Output of a DFT surrogate for real and hypothetical materials.

ML-r2SCAN+U run on NiBiH₅ in No. 15 finished: d ln M/d ln V = 0.6
ML-r2SCAN with HSE06 band edges run on In₃LuS₆ in No. 5, vacant S site (Va_S), in the growth environment that most promotes this defect (remark: further charges may be stable) finished: formation energy at the VBM for charge state +1 = 0.0 eV
ML-r2SCAN+rVV10 run on Fm-3m Cu(111) on P-62m Pd2Si(10-10) finished: shortest film–substrate distance = 2.3 Å
ML-r2SCAN shifted to the HSE06 gap run on AgCa₂BiO₂Se₂ in No. 115 finished: constringence = 7
ML-DFT (r2SCAN) run on Fe₂CrMgC in No. 123 finished: ε2^inter(1 eV) = 27
ML-DFT (r2SCAN) run on Ni₂TiRb in No. 166 finished: first (lowest) plasmon energy = 9 eV
ML-r2SCAN+U run on MoV₂O₆ in No. 136, T = 300 K finished: lattice thermal conductivity (kL) = 7 W/m-K
ML-r2SCAN+rVV10 run on NaO(101̄0) on a Si(100) substrate, fit 2 finished: interfacial dipole = -2.7 eV
ML-r2SCAN+rVV10 shifted to the HSE06 gap run on BaAl₂GaAsPb₂O₁₀ in No. 152 finished: absorption threshold for vertical transitions at α = 1 μm⁻¹ = 4.8 eV
ML-DFT (r2SCAN) run on InCo₂SnZr₄ in No. 187 finished: density = 7.7 g/cm3
ML-DFT (r2SCAN) run on Au₃PtRh₂Y₃ in No. 189 finished: visible light transmission (VLT) through a 10 nm film = 23 %
ML-DFT (r2SCAN) run on Sc₄Zn₃ in No. 12 finished: visible light transmission (VLT) through a 10 nm film = 30 %